Provenance: each value below was estimated by a machine-learned model emulating the named method, and none was calculated or measured. Some random noise has been added.

Density functional theory with surrogate r2SCAN puts the energy of segregation (dopant at the optimal interface site minus dopant in the semiconductor) for the WSi2 (MoSi2 type)/Ge(110) heterointerface hosting Si substituting for Ge (remark: an idealized interface) at about 0.26 eV.
The surrogate r2SCAN data give the segregation energy per atom (most stable interface position minus a position inside the semiconductor) for interstitial Mo where WNi4 meets Si(110) (remark: an idealized interface) as -2.8 eV.
What does surrogate r2SCAN give for the segregation energy (dopant energy at the best interface site minus that inside the semiconductor) of interstitial S located at the Si(110)/Ta boundary (remark: an idealized interface)? about -3.3 eV.
For In on the Si sublattice at the boundary between Si(001) and a film of RuO2 (remark: an idealized interface), the surrogate r2SCAN best-site segregation energy (interface minus semiconductor interior) is -1.6 eV.
Question: For the Fe interstitial at an interface site in the Na/Si(110) stack (remark: an idealized interface), what is the segregation energy per dopant atom in surrogate r2SCAN? Answer: about -1.80 eV.
Q: What is the surrogate r2SCAN interface segregation energy for the Bi-on-Si substitution at the Si(001) face beneath a layer of Ir (remark: an idealized interface)? A: -1.6 eV.
As for Na at an interstitial site at the SiGe(110) face beneath a layer of PtGa2 (remark: an idealized interface), the segregation energy (minimum dopant energy over interface sites minus its energy within the semiconductor) with surrogate r2SCAN comes out at about -1.8 eV.
Modelling substitutional Sn on the Ge site placed at the HfSi2-on-Ge(110) interface (remark: an idealized interface) with surrogate r2SCAN, one finds that the interfacial segregation energy (energy at the preferred interface site, taking the semiconductor interior as zero) is 0.0 eV.
This section concerns an interstitial Ni atom at the Ge(111) face beneath a layer of CoSi2 (remark: an idealized interface), whose segregation energy (energy change on moving the dopant from inside the semiconductor to its most stable interface site) in surrogate r2SCAN is -1.7 eV.
Surrogate r2SCAN predicts the dopant segregation energy for substitutional Bi on the Ge site at the interface of Ge(001) with an overlayer of Y3Si5 (AlB2 type with ordered vacancies) (remark: an idealized interface) to be -1.81 eV.
With exchange and correlation described by surrogate r2SCAN, the interface segregation energy for one Cl atom in an interstitial position at the interface of Ge(001) with an overlayer of TaN (rock salt) (remark: an idealized interface) is about -2.9 eV.
The value we adopt for the surrogate r2SCAN segregation energy (energy change on moving the dopant from inside the semiconductor to its most stable interface site) of N on the Si sublattice at the junction of Bi and Si(111) (remark: an idealized interface) is -1.2 eV.
As for an interstitial Au atom at the plane of contact between Ni3Ge and Si(110) (remark: an idealized interface), the dopant segregation energy (best interface site relative to the semiconductor interior, negative if the interface is preferred) with surrogate r2SCAN comes out at -2.4 eV.
For reference, the surrogate r2SCAN energy of segregation (dopant at the optimal interface site minus dopant in the semiconductor) for the amorphous Hf2La2O7/Si(001) interface with an interstitial Cu atom (remark: an idealized interface; a learned potential made the glass) is about 0.1 eV.
